Calculated results with some random noise added

With approximate r2SCAN, we obtain for vacancy-mediated antimony diffusion on the silicon sublattice in SiC in P63mc, #186 (4H, q=-2, unpaired electrons: 1) a migration barrier (at least along [1 2 0]) of 2.95 eV.
With approximate HSE06, we obtain for the H_i-Mg_Hf associate in monoclinic HfO2 in P21/c, #14 (remark: the host may rearrange around Mg_Hf–H_i(+1)) a transition level above valence band (+1/-1) of 1.34 eV.
Calculations on the V_O-Al_Zr associate in ordered Hf0.5Zr0.5O2 in Pc, #7 (an ordered alloy) with approximate HSE06 yield a binding energy (positive if they attract) (Al_Zr(-1) + v_O(0) → Al_Zr–v_O(-1)) of 0.06 eV.
Calculations on the Sc_Ga-C_N associate in wurtzite GaN in P63mc, #186 with approximate HSE06 yield a transition level above valence band (+3/0) of 0.76 eV.